Machine-learning estimates, not calculations

Compound  Symmetry  Case  Functional  Remark  Result
4H-silicon carbide  P6<sub>3</sub>mc, hexagonal  substitutional Cl on the Si site paired with substitutional Mg on the Si site  ML-predicted HSE06  shallow levels aren't counted  acceptor level (−/0) above E<sub>v</sub> 2.03 eV
ferroelectric orthorhombic hafnia  -  Fe interstitial defect paired with a Fe interstitial defect  estimated HSE06  shallow levels aren't counted  triple donor level (2+/3+) above E<sub>v</sub> 2.48 eV